| Compound | Space group | Case | Method | Result |
|---|---|---|---|---|
| tetragonal SrNiPdAs2 | P4/nmm, no. 129 | - | ML-r2SCAN | estimated electronic band gap 0.00 eV |
| triclinic Ge21Br19N3O4 | P1, no. 1 | - | ML-HSE06 | estimated electronic band gap 2.32 eV |
| P3221 SiO2(10-10) on a P3221 SiO2(10-11) substrate, coincidence cell 2 | - | - | ML-r2SCAN+rVV10 with HSE06 band edges | barrier height for holes going from the film to the substrate -0.12 eV |
| monoclinic KSbO2 | C2/c, no. 15 | neutral vacancy on the antimony sublattice (V_Sb), Sb-rich | ML-r2SCAN+rVV10 | E_f 4.48 eV |